Machine-learning estimates (not first-principles results)

We ran ML-DFT-r2SCAN on Zn3PtO5 (Pbam) and found that its elastic constant (C33) is 266 GPa. When Ca2Cu3RhAs4 (P-4m2) is calculated with ML-DFT-r2SCAN, the elastic constant (C33) is 141 GPa. When CaNbN2 (P4/mmm) is calculated with ML-DFT-r2SCAN, the elastic constant (C33) is 406 GPa. When Rb3GeVS7 (P-1) is calculated with ML-r2SCAN+rVV10, the elastic constant (C33) is 33 GPa.